Surrogate-model predictions

ML-predicted r²SCAN+rVV10 gives HfRu(110) (Pm-3m) deposited on CdUO4(010) (Cmmm) (remark: this method failed a lab check: work of separation) a work of separation of 2.5 J/m².

ML-predicted r²SCAN+rVV10 gives MoP(10-10) (P-6m2) deposited on CdGeAs2(110) (I-42d) (remark: this method failed a lab check: work of separation) a work of separation of 1.1 J/m².

ML-predicted r²SCAN+rVV10 predicts that PtGe2(110) (Pnnm) deposited on Sb(0001) (R-3m) has a work of separation of 0.5 J/m².

ML-predicted r²SCAN+rVV10 predicts that P4/mbm V3B2(100) on Pm-3m HoHg(100) has a work of separation of 3.6 J/m².

ML-predicted r²SCAN+rVV10 predicts that Cmcm HfSi2(001) on Fm-3m ThN(100) has a work of separation of 2 J/m².

ML-predicted r²SCAN+rVV10 gives P21/m TiS3(001) on Cmcm Sr2Ta2O7(010) a work of separation of 0.3 J/m².

ML-predicted r²SCAN+rVV10 gives TaB2(10-11) (P6/mmm) deposited on MoP(10-11) (P-6m2) a work of separation of 4 J/m².

ML-predicted r²SCAN+rVV10 predicts that PrB6(111) (Pm-3m) deposited on Bi(0001) (R-3m) has a work of separation of 0.5 J/m².

ML-predicted r²SCAN+rVV10 predicts that the PbO(001)–Pb(111) interface (remark: this method failed a lab check: a work of adhesion's change between two substrates) has a work of separation of 0.4 J/m².

ML-predicted r²SCAN+rVV10 predicts that Ni3Sn4(001) (C2/m) deposited on PdS2(001) (Pbca) (remark: this method failed a lab check: work of separation) has a work of separation of 0.9 J/m².

ML-predicted r²SCAN+rVV10 gives CuS(0001) (P63/mmc) deposited on Nb3Pt(111) (Pm-3n) a work of separation of 4.1 J/m².

ML-predicted r²SCAN+rVV10 predicts that R32 Ni3S2(21-31) on P4/nmm LaCuOSe(100) (remark: this method failed a lab check: work of separation) has a work of separation of 1.1 J/m².

ML-predicted r²SCAN+rVV10 predicts that NaLuS2(10-14) (R-3m) deposited on GdGaO3(001) (Pnma) has a work of separation of 1.1 J/m².

ML-predicted r²SCAN+rVV10 gives Ti2GaC(0001) (P63/mmc) deposited on KZnF3(100) (Pm-3m) (remark: this method failed a lab check: work of separation) a work of separation of 3 J/m².

ML-predicted r²SCAN+rVV10 predicts that Ni3B(001) (Pnma) deposited on MgSiN2(100) (Pna21) (remark: this method failed a lab check: work of separation) has a work of separation of 3.4 J/m².

ML-predicted r²SCAN+rVV10 predicts that SrNbO3(010) (Pnma) deposited on Pt(100) (Fm-3m) has a work of separation of 3.6 J/m².

ML-predicted r²SCAN+rVV10 gives Ho(0001) (P63/mmc) deposited on SrF2(111) (Fm-3m) (remark: this method failed a lab check: work of separation) a work of separation of 0.7 J/m².

ML-predicted r²SCAN+rVV10 gives Ir(111) (Fm-3m) deposited on Ca3BN3(110) (P4/mmm) (remark: this method failed a lab check: work of separation) a work of separation of 2 J/m².

ML-predicted r²SCAN+rVV10 gives ScGe(010) (Cmcm) deposited on CaP(10-10) (P-62m) (remark: this method failed a lab check: work of separation) a work of separation of 1.3 J/m².

ML-predicted r²SCAN+rVV10 gives Sc3InN(100) (Pm-3m) deposited on CaCl2(100) (Pnnm) (remark: this method failed a lab check: work of separation) a work of separation of 0.5 J/m².

ML-predicted r²SCAN+rVV10 predicts that Ti6O(0001) (P-31c) deposited on LaMg2(100) (Fd-3m) has a work of separation of 2.6 J/m².

ML-predicted r²SCAN+rVV10 predicts that I4/mmm Y2BiO2(101) on P21/m TaSe3(001) has a work of separation of 1 J/m².

ML-predicted r²SCAN+rVV10 predicts that the Ca-terminated CaTiO3(010)–Rh(001) interface (remark: this method failed a lab check: a work of adhesion's change between two substrates) has a work of separation of 1.3 J/m².

ML-predicted r²SCAN+rVV10 predicts that Cmcm YSi(001) on Immm Na2PtO2(011) (remark: this method failed a lab check: work of separation) has a work of separation of 1.5 J/m².